Estimates, from a fitted model

For each compound: ML-estimated band gap [electronvolts]; ML-estimated enthalpy of formation [eV/atom]
In₂TeO₅ is 3.52, -1.6
Na1.84K0.16Ta4O11 is 4.03, -3.0
Sr₄Ge₃S₉Cl₂ is 2.92, -1.6
KI₃ is 1.71, -0.8
SrNd₄Ti₄O₁₅ is 3.71, -3.6
MgO0.25Te0.75 is 2.40, -1.4
PrNd₃Se₆ is 1.55, -2.2
Cs2VKS4 is 2.32, -1.3
TlSr₀.₆Ba₁.₄O₇H₇ is 3.56, -1.5
Ta₂PbV₂S₁₁ is 0.71, -0.9
Cs3Nb2.25Ta6.75Te4O32 is 3.56, -2.5
Ga₀.₀₆Fe₀.₉₄H₄Cl₂O₂ is 3.47, -1.1
RbGe2BiS6 is 2.12, -0.62
FeGa₂.₄₇Al₀.₅₃ is 0.35, -0.23
Al₄PbS₇ is 3.23, -1.2
RbLiZrO₃ is 5.26, -2.9
Ca₀.₆₉Sr₀.₃₁TiO₃ is 3.30, -3.5
CaFeBrO2 is 2.05, -2.3
BaH₄SO₆ is 7.34, -1.8
BaZr₀.₉₄Fe₀.₀₆O₃ is 3.31, -3.6
OsI₂O (No. 71) is 0.75, -0.48
GePtS₃.₉₂Se₀.₀₈ is 1.56, -0.40
Sn₀.₉₈Sm₀.₀₂O₂ is 3.91, -2.0
CdAlAs₀.₉₈P₀.₀₂Se is 2.08, -0.66
H₂SeI₆ is 1.49, -0.02
Gd₄Sc₂Hg₂TeO₁₄ is 3.45, -2.9
GaAs₀.₀₂P₀.₉₈ is 2.23, -0.52
KFeSnO₄ is 2.33, -1.9
InP0.71Sb0.29 is 0.84, -0.27
In₂Se₂.₆S₀.₄ is 1.64, -0.64
Na₀.₆Cs₀.₄YbP₂S₆ is 1.90, -1.1
Sr₀.₇₆Ca₀.₂₄F₂ is 10.65, -4.2